compound  symmetry  method  plasma frequency [eV]
Al16GaPd4Pt3  No. 164  ML-DFT (r2SCAN)  5.30
NSi3V4  No. 140  ML-DFT (r2SCAN)  2.37
Zn3Si5Ag2Ir5Rh5  F-43m  ML-DFT (r2SCAN)  4.16
NiTe  P-3m1  ML-r2SCAN+rVV10  4.70
IrV3Y4  No. 47  ML-DFT (r2SCAN)  1.97
HfMoPd3Rh  No. 82  ML-DFT (r2SCAN)  3.62
AgGa3  No. 166  ML-DFT (r2SCAN)  8.53
Ga3NiZr2  No. 8  ML-DFT (r2SCAN)  3.24
Zr2MnRuS  Amm2  ML-DFT (r2SCAN)  2.50
Sr6Hf4Ag30Ge15  P-62m  ML-DFT (r2SCAN)  2.23
Ca2P3Pt7Ti  No. 69  ML-DFT (r2SCAN)  2.62
NbWSi4  C2/m  ML-DFT (r2SCAN)  4.50
Ag4Mo2Sr3  No. 12  ML-DFT (r2SCAN)  2.72
Ge3Sc2Sr3  No. 63  ML-DFT (r2SCAN)  0.82
CuMgSr  No. 71  ML-DFT (r2SCAN)  4.46
MgNi2Zn3  P6/mmm  ML-DFT (r2SCAN)  5.34
In5Mg4Sc  No. 123  ML-DFT (r2SCAN)  6.32
Li2MgNi  No. 99  ML-DFT (r2SCAN)  5.19
Ba2SrMg  P4/mmm  ML-DFT (r2SCAN)  2.52
AgCd3  No. 225  ML-DFT (r2SCAN)  8.52
BaSr2Ni12Bi4As2  Cmmm  ML-r2SCAN+rVV10  2.87
B2Dy3Ir7  No. 166  ML-DFT (r2SCAN)  2.46
GaNbSb2  No. 62  ML-DFT (r2SCAN)  2.06
Ni4Sn4Tm3  No. 10  ML-DFT (r2SCAN)  3.43